Neural-network predictions for possibly hypothetical materials (not simulated directly):

cubic CrN(100) with an α-SrBr$_{2}$(110) overlayer / ML-r²SCAN+rVV10 with HSE06 band edges / barrier height for holes going from SrBr$_{2}$ to CrN: -2.34 eV
cubic SrTiO$_{3}$(100) with a cubic ZnGa$_{2}$O$_{4}$(100) overlayer / ML-r²SCAN+rVV10 with HSE06 band edges / barrier height for holes going from ZnGa$_{2}$O$_{4}$ to SrTiO$_{3}$: -1.70 eV
P-4m2 AlGaAs2(100) [zincblende (110)] on P63/mmc MoTe2(0001) / ML-r²SCAN+rVV10 with HSE06 band edges / barrier height for holes going from AlGaAs$_{2}$ to MoTe$_{2}$: -0.19 eV
cubic BaSnO$_{3}$(100) with a rock-salt NiO(100) overlayer, fit 2 / ML-r²SCAN+rVV10 with HSE06 band edges / barrier height for holes going from NiO to BaSnO$_{3}$: 1.05 eV
hexagonal K$_{3}$As(10$\bar{1}$1) with a cubic PtP$_{2}$(100) overlayer / ML-r²SCAN+rVV10 with HSE06 band edges / barrier height for holes going from PtP$_{2}$ to K$_{3}$As: -0.07 eV
trigonal SnS$_{2}$(0001) with a tetragonal Ba$_{2}$ZrO$_{4}$(001) overlayer / ML-r²SCAN+rVV10 with HSE06 band edges / barrier height for holes going from Ba$_{2}$ZrO$_{4}$ to SnS$_{2}$: 1.31 eV
cubic CdS(110) with a cubic K$_{2}$SnCl$_{6}$(100) overlayer / ML-r²SCAN+rVV10 with HSE06 band edges / barrier height for holes going from K$_{2}$SnCl$_{6}$ to CdS: -1.40 eV
rhombohedral TlBiTe$_{2}$(10$\bar{1}$4) with a trigonal CaCd$_{2}$Sb$_{2}$(0001) overlayer / ML-r²SCAN+rVV10 with HSE06 band edges / barrier height for holes going from CaCd$_{2}$Sb$_{2}$ to TlBiTe$_{2}$: 0.66 eV
cubic Si(100) with a M'-type GdTaO$_{4}$(010) overlayer / ML-r²SCAN+rVV10 with HSE06 band edges (remark: 4f levels left out) / barrier height for holes going from GdTaO$_{4}$ to Si: -4.29 eV
tetragonal TeO$_{2}$(101) with a rhombohedral AlF$_{3}$(0001) overlayer / ML-r²SCAN+rVV10 with HSE06 band edges / barrier height for holes going from AlF$_{3}$ to TeO$_{2}$: -4.17 eV
orthorhombic SrCO$_{3}$(101) with a rhombohedral KErS$_{2}$(10$\bar{1}$1) overlayer / ML-r²SCAN+rVV10 with HSE06 band edges (remark: 4f levels left out) / barrier height for holes going from KErS$_{2}$ to SrCO$_{3}$: 1.97 eV
B1 LiH(100) with a monoclinic Pb$_{2}$O$_{3}$(10$\bar{1}$) overlayer / ML-r²SCAN+rVV10 with HSE06 band edges / barrier height for holes going from Pb$_{2}$O$_{3}$ to LiH: -0.71 eV
cubic Si(111) with a MoSi2-type OsAl$_{2}$(001) overlayer, fit 3 / ML-r²SCAN+rVV10 with HSE06 band edges / barrier height for holes going from OsAl$_{2}$ to Si: -0.23 eV
tetragonal AlGaAs$_{2}$(100) [zincblende (110)] with a cubic GaSb(110) overlayer / ML-r²SCAN+rVV10 with HSE06 band edges / barrier height for holes going from GaSb to AlGaAs$_{2}$: 0.72 eV
cotunnite-type BaH$_{2}$(001) with a monoclinic HfO$_{2}$(10$\bar{1}$) overlayer, fit 2 / ML-r²SCAN+rVV10 with HSE06 band edges / barrier height for holes going from HfO$_{2}$ to BaH$_{2}$: -1.20 eV
cubic CdS(110) with a cubic GaP(110) overlayer / ML-r²SCAN+rVV10 with HSE06 band edges / barrier height for holes going from GaP to CdS: 1.05 eV